Estimates, from a fitted model

Each compound, then its ML-estimated band gap [eV]
Bi3Pb4S8Cl, 0.97
Tb0.85CrBi0.15O3, 2.60
ZnAg2GeS4, 2.54
CsCo₂ICl₂, 1.80
CsMn₀.₁₁Mg₀.₈₉As, 0.95
Se₀.₇S₀.₃, 2.08
Rb₁.₉₈K₀.₀₂Ta₂Se₆ [Immm, #71], 0.73
InAs₀.₈₇P₀.₁₃, 0.47
S₀.₁Se₀.₉, 1.96
EuAl2Sb2, 0.51
HfCdAg₂Se₄, 1.56
BaYCuSe₃, 2.01
Hf₀.₉₉Co₀.₀₁Se₂, 1.22
EuAlMo₂O₉, 2.90
LuPH₂O₅, 7.21
K₃Bi₂F₉, 4.83
Cs₀.₉₅Rb₀.₀₅PbCl₃ [P6₁22, #178], 3.04
Li₄.₂Ga₀.₈TeO₆, 4.74
Pr2Ga4O9, 4.19
Na₂Ba₃(P₂O₇)₂, 6.57
CsTeNO₃F₄, 3.83
ZnAgPtO₃, 1.12
CsGdO2, 4.41
EuHgSe₄Sn, 1.79
Cs₄N₅BaClO₁₅, 4.70
Li0.8Zn0.4Ga0.2Ge1.6N3, 3.50
Sr₂NbBiO₆, 2.88
Nd₀.₈Al₀.₂OI, 4.14
TlInS3, 1.87
AlVPbO₆, 2.29
TlI0.96Br0.04, 2.66
Ge₀.₁₄Eu₀.₈₆Se₀.₉O₀.₁, 1.55